Surrogate-model predictions

We ran ML-predicted r2SCAN+rVV10 on tetragonal W$_2$B (001) grown on Co2Si-type Ni$_2$Ge (001) and found that its interface separation energy is 5.27 J/m2.
When orthorhombic NiSi (001) grown on orthorhombic Sr$_3$As$_4$ (010) is calculated with ML-predicted r2SCAN+rVV10 (remark: this method failed a lab check: work of separation), the interface separation energy is 1.28 J/m2.
We ran ML-predicted r2SCAN+rVV10 on rhombohedral RbHoS$_2$ (0001) grown on rhombohedral MoS$_2$ (0001) and found that its interface separation energy is 0.23 J/m2.
When hexagonal AlB$_2$ (10$\bar{1}$1) grown on orthorhombic Sr$_2$PdO$_3$ (001) is calculated with ML-predicted r2SCAN+rVV10 (remark: this method failed a lab check: work of separation), the interface separation energy is 1.82 J/m2.
We ran ML-predicted r2SCAN+rVV10 on cubic Mo$_3$Ga (110) grown on CsCl-type YAg (110) and found that its interface separation energy is 3.25 J/m2.
When rhombohedral Pt$_2$Te$_3$ (0001) grown on orthorhombic PtGe$_2$ (010) is calculated with ML-predicted r2SCAN+rVV10, the interface separation energy is 0.77 J/m2.
We ran ML-predicted r2SCAN+rVV10 on tetragonal Ti$_4$O$_5$ (101) grown on orthorhombic LaYO$_3$ (001) (remark: this method failed a lab check: work of separation) and found that its interface separation energy is 2.08 J/m2.
When F-43m TmNiSb(100) on P4/nmm PrOI(001) is calculated with ML-predicted r2SCAN+rVV10, the interface separation energy is 0.52 J/m2.
When P42/ncm AuBr(001) on P-3m1 SrZn2P2(0001) is calculated with ML-predicted r2SCAN+rVV10, the interface separation energy is 0.29 J/m2.
When Pbam Bi2Al4O9(010) on P-4m2 AlGaAs2(112) [zincblende (110)] is calculated with ML-predicted r2SCAN+rVV10, the interface separation energy is 0.79 J/m2.
We ran ML-predicted r2SCAN+rVV10 on rhombohedral NaYS$_2$ (10$\bar{1}$4) grown on cubic LiCl (100) and found that its interface separation energy is 0.37 J/m2.
We ran ML-predicted r2SCAN+rVV10 on β-Co (100) grown on α-Co$_2$Si (100) and found that its interface separation energy is 4.46 J/m2.
When tetragonal Sr$_2$Nb$_5$O$_9$ (001) grown on B1 LiF (100) is calculated with ML-predicted r2SCAN+rVV10 (remark: this method failed a lab check: work of separation), the interface separation energy is 0.99 J/m2.
When FeSi-type PdGa (111) grown on pyrochlore Bi$_2$Ru$_2$O$_7$ (111) is calculated with ML-predicted r2SCAN+rVV10, the interface separation energy is 1.85 J/m2.
When C49 ZrSi$_2$ (001) grown on rhombohedral KYS$_2$ (10$\bar{1}$4) is calculated with ML-predicted r2SCAN+rVV10 (remark: this method failed a lab check: work of separation), the interface separation energy is 0.63 J/m2.
We ran ML-predicted r2SCAN+rVV10 on P-Ti$_3$AlC (110) grown on ferroelectric orthorhombic HfO$_2$ (110) (remark: this method failed a lab check: work of separation) and found that its interface separation energy is 2.97 J/m2.